Source of all values: a machine-learned model estimating the named method's output, not calculations or measurements. Some random noise has been added.

Entry for the Pt(001)/rutile-type RuO2(110) interface with Cl at a coverage of 0.85 ML (remark: not checked against measurements): ML-r2SCAN film-substrate work of separation (including relaxation, with the impurity remaining on the surface where it is more stable) = 1.1 J/m2.
What does ML-r2SCAN give for the segregation energy (minimum dopant energy over interface sites minus its energy within the semiconductor) of substitutional Bi located at the SiGe(110)/VNi2Ga boundary (remark: an idealized interface)? about -0.5 eV.
Here the binding energy (neutral pair relative to its separate neutral parts, positive if bound) for the nearest-neighbour pair of an extra Co atom between lattice sites and interstitial N in monoclinic ZrO2 is given by ML-HSE06 as 3.75 eV.
System: Sr(001) in contact with BaO-ended BaZrO3(001) (cubic perovskite structure) across an interface containing 11.0 B atoms per square nanometre (remark: this method failed a lab check: a work of adhesion's change between two substrates); functional: ML-r2SCAN+rVV10; relaxed work of separation (cost per unit area of detaching the film, with the impurity on the more favourable face): about 0.84 J/m².
Modelling Cd(0001) on M′-fergusonite-type YTaO4(-111) with O at 0.44 monolayer coverage trapped beneath the film (remark: this method failed a lab check: a work of adhesion's change between two substrates) with ML-r2SCAN+rVV10, one finds that the work of separation after relaxation is 1.1 J/m2.
Result for an interface holding S at a coverage of 3/4 ML between Ni(111) and zircon-type ZrSiO4(101) (remark: this method failed a lab check: a work of adhesion's change between two substrates), ML-r2SCAN+rVV10 level, relaxed separation energy per unit area: 0.6 J/m².
For a system consisting of orthorhombic Si2N2O containing the Ag_Si substitutional defect and a single Nb interstitial as nearest neighbours, the ML-HSE06 neutral-pair binding energy (positive when the pair is more stable than its separate neutral parts) is 9.0 eV.
We report the ML-HSE06 defect-pair binding energy for an added Ti atom on top of the layer trapped at a vacancy on the S sublattice in monolayer MoS2 (remark: all defects neutral) as about 3.2 eV.
ML-HSE06 binding energy (energy released when two neutral defects form a neutral pair) for the Ni interstitial directly beside a single C interstitial in germanium: about 1.15 eV.
